Within ML-r²SCAN with HSE06 band edges, gallium-site nickel in ordered Ga0.5Al0.5P (space group P-4m2) (defect formation energy minimized over growth conditions) (remark: further charges may be stable) is found to have a formation energy with Fermi level at valence band top (charge -1) of 2.76 eV.
Cl on O's site in YBO2Se (space group Cmc21) (in the growth that favours it most) was studied in ML-r²SCAN with HSE06 band edges (remark: further charges may be stable), where its formation energy with Fermi level at valence band top (charge -1) equals 5.55 eV.
Within ML-r²SCAN+rVV10 with HSE06 band edges, tellurium-site nitrogen in MoTe2 (space group P-6m2) (defect formation energy minimized over growth conditions) (remark: further charges may be stable) is found to have a formation energy with Fermi level at valence band top (charge -1) of 2.24 eV.
Within ML-r²SCAN+rVV10 with HSE06 band edges, Al on Zn's site in Ag2ZnSiTe4 (space group I-4) (in the growth that favours it most) (remark: further charges may be stable) is found to have a formation energy with Fermi level at valence band top (charge -1) of 2.80 eV.